Values estimated by a neural network for known or invented materials (not simulated directly):

With ML-r²SCAN, we obtain for K2UNp2S6 in #12 a frequency of the strongest IR mode of 191 1/cm.

With ML-r²SCAN, we obtain for Y5O2NS4 in #12 a frequency of the strongest IR mode of 400 1/cm.